Values estimated by a neural network for possibly hypothetical materials (not simulated directly)

With ML-r²SCAN, we obtain for the V-Ag compound V4Ag3 (space group R-3) a reflectance at the dip minimum of 55.3 %.
Calculations on the Mg-Cr-Zr compound Mg3CrZr3 (space group P6_3/m) with ML-r²SCAN yield a reflectance at the dip minimum of 53.7 %.